# Values estimated by a neural network for possibly hypothetical materials

ML-r2SCAN run on Ga7 N8 Y1 [#142] finished: εs = 13
ML-r2SCAN run on Cu2 O1 Sc1(100) [#225] finished: workfunction = 3.8 eV
ML-r2SCAN on a learned potential's paths run on C1 Hf2 [#227], hafnium vacancy diffusion, path: the easiest finished: migration barrier = 2.9 eV
ML-r2SCAN run on Cs2BeH4 [Pnma] finished: effective mass of holes = 3 m_e
ML-HSE06 run on a-Al0.56Ta0.44O1.77N0.113 (remark: a learned potential made the glass) finished: predicted gap with tail states = 4.4 eV
ML-r2SCAN+rVV10 run on Mo1 N6 Zr3(20-1) [#11] finished: E_vac − E_VBM = 5.9 eV
ML-r2SCAN+rVV10 run on Ga (010) on a V2C (111) substrate (remark: this method failed a lab check) finished: work of separation = 2.8 J/m^2
ML-DD-r2SCANH run on C1 N6 Si4 Y2 [#14] finished: predicted band gap = 4.9 eV
ML-r2SCANh run on O40 Ta7 Te1 V7 W1 [#8] finished: ΔEf = -2.7 eV atom⁻¹
an ML model of an optimally tuned hybrid with spin-orbit coupling run on CuTlTeSe [Cm] finished: predicted band gap = 0.2 eV
ML-r2SCAN+rVV10 run on CoSi2 (110)/ML WS2 contact finished: work of adhesion W_adh for rigid separation = 0.5 J/m^2
ML-PBEsol + SOC run on Ga4 In2 La2 Ni3 [#189] finished: electrical resistivity at 300 K = 39 μΩ·cm
ML-r2SCAN run on Sc9Tl3S10O5 [Ibam], (120) surface finished: E_vac − E_VBM = 5.4 eV
ML-HSE06 + SOC run on interface of AlN with Al0.875Ga0.125As0.625Sb0.375, (001) orientation, at the in-plane lattice constant of GaAs (remark: this method failed a lab check) finished: barrier height for electrons going from the first layer to the second layer = -0.7 eV
ML-r2SCAN run on In7 La1 [#187] finished: free-carrier plasma frequency = 4.9 eV
an ML model of the study of adsorption in HSE06+D4 (starting from r2SCAN's structures) run on Fe1 P2 Pd2(112) [#139] finished: energy of adsorption of hydrogen from D4-corrected HSE06 = -0.4 eV